Machine-learning estimates, not calculations

bixbyite In2O3 (space group Ia-3), Be at an In site paired with a H_i interstitial / ML-predicted HSE06 / association energy for Be_In(-1) + H_i(+1) → Be_In–H_i(0) 1.11 eV
4H-SiC, nearest-neighbor pair of a F_i interstitial and B at a C site / surrogate HSE06 / binding energy (positive if they attract) (B_C(+1) + F_i(+1) → B_C–F_i(+2)) 2.4 eV
HfO2 (space group Pca21), single F atom replacing O and one P atom in place of a host O atom on neighbouring sites / ML-predicted HSE06 (remark: shallow levels aren't counted) / position of the +2/0 level above the VBM 2.46 eV
α-Al2O3 (space group R-3c), Na at an interstitial site directly beside an interstitial Cu atom / ML-HSE06 / pair binding energy (Cu_i(-1) + Na_i(-1) → Cu_i–Na_i(-2)) 0.77 eV
α-quartz SiO2 (space group P3221), Zn substituting for Si immediately neighbouring a single Re atom replacing Si / ML-estimated HSE06 / binding energy of the complex formed via Re_Si(+2) + Zn_Si(0) → Re_Si–Zn_Si(+2) 2.17 eV
hexagonal GaN, Te on the N sublattice and an interstitial N atom on neighbouring sites / ML-estimated HSE06 / binding energy (positive if they attract) (Te_N(+1) + N_i(+1) → Te_N–N_i(+2)) -1.15 eV
wurtzite ZnO, substitutional P on the Zn sublattice beside F at an O site / ML-predicted HSE06 / binding energy (positive if they attract) (F_O(+1) + P_Zn(+3) → F_O–P_Zn(+4)) -1.46 eV
m-ZrO2, F-on-O substitution next to an extra K atom between lattice sites / ML-HSE06 / neutral complex dissociation energy 0.43 eV
2H-MoS2, Ge in place of one Mo atom next to an O atom occupying a S site / ML-HSE06 / charge-conserving binding energy for Ge_Mo(0) + O_S(0) → Ge_Mo–O_S(0) 0.12 eV
wurtzite AlN, As occupying one N site in the first coordination shell of one C atom in an interstitial position / ML-predicted HSE06 (remark: shallow levels aren't counted) / transition level for +4/+2 relative to the VBM 0.74 eV
HfZrO4 (space group Pc), nearest-neighbour pair of the Li_i defect and the Fe_i defect, an ordered alloy / ML-estimated HSE06 / complex binding energy, Fe_i(+2) + Li_i(+1) → Fe_i–Li_i(+3) -0.13 eV
diamond cubic Si (space group Fd-3m), Ag_Si-Au_Si pair / ML-HSE06 / binding energy for all-neutral constituents 1.72 eV